Estimates, from a fitted model

For each compound: ML-estimated highest phonon frequency [cm⁻¹]; ML-estimated Debye temperature [K]; ML-estimated coefficient of linear thermal expansion [×10⁻⁶ K⁻¹]; ML-estimated coefficient of thermal conductivity [W/(m K)]
BaSbO (C2/c) 485 205 14.4 1.7
Dy₂Ti₂Ga₂P₂S₁₅ 581 261 10.5 1.1
NiAsTe 260 286 12.5 23
Nd₀.₁₇₈Al₀.₇₁₂B₂ 976 846 7.4 64
PdSiAg 336 292 15.1 28
CeGaO₃ (cerium gallate) 654 484 10.7 4.4
As₀.₇₅Te₀.₂₅ 225 222 15.7 1.3
C6H24Mn3N6Se4 (P-1) 2873 282 21.6 2.0
CsSr₂ClO₆ 943 282 26.3 0.9
Sr₅VGe₃N₉ 875 410 9.5 2.9
SnC (tin carbide) 644 465 4.3 160
NaSrPO₄ 1092 460 16.3 2.0
Zn₃Si₃Sn₆N₁₄ 909 515 6.4 9
Y₃MgC (Pm3̄m, cubic) 360 347 9.4 2.8
SrSm3GeH7 1133 353 14.4 15
S0.06Se0.94Sr 172 263 14.9 5.3